Machine-learning estimates, not calculations

estimated HSE06 gives a single Ba atom replacing Hf in the first coordination shell of one La atom in place of a host Hf atom in baddeleyite-type HfO2 a binding energy (positive if they attract) (Ba_Hf(-2) + La_Hf(-1) → Ba_Hf–La_Hf(-3)) of -0.08 eV.